monoclinic Ti3Co6Pt3Se8S4 (space group P2/m, no. 10) | ML-r2SCAN meta-GGA | phonon free energy at 1000 K -356 meV/atom